We used a machine-learned model to estimate what the named method would give for every value below; these are not calculations or measurements. Some random noise has been added.

Result for Bi on P's site next to Ta on In's site in zinc-blende InP (F-43m), ML-estimated DFT-HSE06 level, binding energy (positive if they attract) (between neutral defects): 0.1 eV.
The predicted binding energy (positive if they attract) (between neutral defects) for vanadium on Ga's site next to interstitial Mn in zinc-blende GaAs (F-43m), using ML-estimated DFT-HSE06, is about 1.9 eV.
The ML-estimated DFT-HSE06 prediction for the pairing energy (positive means attraction) for neutral pair from neutral constituents of interstitial Ru next to interstitial Ru in Si2N2O (Cmc21) is 2.62 eV.
Method: ML-estimated DFT-HSE06; property: pair binding energy (isolated defects minus complex) for neutral defects; structure: the Hᵢ-Sb_N associate in β-N₄Si₃; value: about 0.0 eV.
The pairing energy for neutral defects (> 0 is attractive) that ML-estimated DFT-HSE06 assigns to the Ni–Cu complex (Ni_i–Cu_In) in zinc-blende InP is about 1.6 eV.
For the pairing energy for neutral pair from neutral constituents (> 0 is attractive) for a lithium–sodium defect pair (Li_Zn–Na_i) in B4 ZnO, the ML-estimated DFT-HSE06 value is 3.41 eV.
Checked the ML-estimated DFT-HSE06 binding energy (positive if they attract) (between neutral defects) for Cl in an interstitial position paired with H in an interstitial position in zinc-blende ZnSe and got about 3.0 eV.
For Al on Si's site next to Sr on Si's site in ZrSiO4 (I41/amd), the binding energy of the complex (neutral defects, energy released on pairing) expected from ML-estimated DFT-HSE06 is about 1.1 eV.
Next is a titanium–oxygen divacancy (Vac_{Ti}–Vac_{O}) in anatase (TiO2), where ML-estimated DFT-HSE06 puts the binding energy (neutral defects, positive = bound) at about 5.20 eV.
According to ML-estimated DFT-HSE06, the E$_{b}$ for neutral pair from neutral constituents (energy released on pairing) for the Sb-Te pair (SbN–TeN) in wurtzite aluminum nitride equals 0.5 eV.
